Surrogate-model predictions

With ML-r2SCAN+rVV10, we obtain for orthorhombic BaPd(111) deposited on Mn5Si3-type Ti5Si3(10-10) a work of separation (WoS) of 2.21 J/m².

Calculations on tetragonal SrWO4(001) deposited on cubic SrTiO3(110) with ML-r2SCAN+rVV10 yield a work of separation (WoS) of 0.76 J/m².

Calculations on cubic Laves phase YRh2(110) deposited on rhombohedral B6P(10-11) with ML-r2SCAN+rVV10 (remark: this method failed a lab check: work of separation) yield a work of separation (WoS) of 4.45 J/m².

With ML-r2SCAN+rVV10, we obtain for orthorhombic Pb3O4(110) deposited on cubic SrF2(111) a work of separation (WoS) of 0.32 J/m².

Calculations on cubic Ti2C(111) deposited on rhombohedral Bi(0001) with ML-r2SCAN+rVV10 yield a work of separation (WoS) of 1.85 J/m².

Calculations on tetragonal LaCuOSe(100) deposited on monoclinic Li3TaO4(001) with ML-r2SCAN+rVV10 yield a work of separation (WoS) of 0.8 J/m².

Calculations on Pn-3m Ag2O(110) on Fm-3m Rb2PtCl6(110) with ML-r2SCAN+rVV10 yield a work of separation (WoS) of 0.59 J/m².

Calculations on Pm-3m LuMg(111) on P42/nmc ZrO2(100) with ML-r2SCAN+rVV10 (remark: this method failed a lab check: work of separation) yield a work of separation (WoS) of 1.97 J/m².